Output of a DFT surrogate for real and hypothetical materials (not simulated directly)

Q: What does ML-r2SCAN+rVV10 give for amorphous Hf16.4Sr12.7Nb7.3O63.6 (remark: a learned potential made the glass)?
A: The Young modulus is 88 GPa.

Q: What does ML-HSE06 + SOC give for Si0.71875Ge0.28125/Ge grown on Si0.03Ge0.97(001) (remark: this method failed a lab check)?
A: The VBM of Si0.71875Ge0.28125 relative to Ge is -0.40 eV.

Q: What does ML-r2SCAN, quasi-harmonic to first order give for RuZr3Ra24O31S (P4mm)?
A: The r2SCAN-calculated average linear thermal expansivity at T = 300 K is 11.9 ppm/°C.

Q: What does ML-r²SCAN give for a neutral N vacancy in UBa3N4 (Fmm2) (μ_N at the N-rich limit)?
A: The ΔEf is 2.09 eV.